Estimated by a model fitted to DFT

P-3m1 Ta2C(01-11) on P-4m2 Ga2AsP(001) [zincblende (100)] | estimated r2SCAN+rVV10 (remark: this method failed a lab check: work of separation) | work of separation W_sep 2.23 J/m^2
Pm-3m MgAg(100) on I4/mcm KInTe2(211) | estimated r2SCAN+rVV10 (remark: this method failed a lab check: work of separation) | work of separation W_sep 0.84 J/m^2
cubic LaH2(111)/cubic Nb3Ge(111) stack | estimated r2SCAN+rVV10 | work of separation W_sep 2.46 J/m^2
orthorhombic PtSi(100)/tetragonal CoPt(100) stack | estimated r2SCAN+rVV10 | work of separation W_sep 3.76 J/m^2
Bi(0001) deposited on WSi-terminated W5Si3(110) | estimated r2SCAN+rVV10 (remark: this method has passed no lab check, and failed one on pairs that react) | work of separation W_sep 2.1 J/m^2
hexagonal WC(10-10)/tetragonal TiH2(101) stack | estimated r2SCAN+rVV10 | work of separation W_sep 3.64 J/m^2
cubic YSe(100)/tetragonal MgF2(100) stack | estimated r2SCAN+rVV10 (remark: this method failed a lab check: work of separation) | work of separation W_sep 0.44 J/m^2
cubic BaNbO3(110)/tetragonal AlInP2(112) [zincblende (110)] stack | estimated r2SCAN+rVV10 (remark: this method failed a lab check: work of separation) | work of separation W_sep 1.52 J/m^2